Estimates, from a fitted model

Table. ML-estimated polycrystalline Young's modulus [GPa].
ScGe3 | 131
Fe0.78Co0.22Pt | 222
V0.9Sb0.1N | 356
TiPt2O4 | 183
Sc2Ge2O7 | 185
SiC0.9344N0.0596 | 399
Nb0.54Fe0.24S0.06Ga0.16 | 228
Zr0.42Ni2Ge2.58 | 171
Pt5.15Co0.85 | 223
I212121 GdHo7O12 | 174
Pmn21 Ba2Pt7P4 | 111
I41/amd Hf0.3Sn0.7SiO4 | 236
P63/mmc AgLaSb | 86
YRuSb | 141
AlGe2Au | 77
Ta6MgSiC4 | 342